Surrogate-model predictions for possibly hypothetical materials.

We ran ML-r²SCAN on Mg<sub>12</sub>Ti<sub>12</sub>In<sub>6</sub>AgAu (P4/mmm, no. 123) and found that its plasma frequency is 2.31 eV.
We ran ML-r²SCAN on Sr4Pt6O19 (I23) and found that its plasma frequency is 0.70 eV.
We ran ML-r²SCAN on Ca3Zn6Si2Pd10Au8 (F-43m) and found that its plasma frequency is 4.00 eV.
We ran ML-r²SCAN on Pa<sub>2</sub>NiB<sub>10</sub> (P-4, no. 81) and found that its ħω_p (r²SCAN) is 2.13 eV.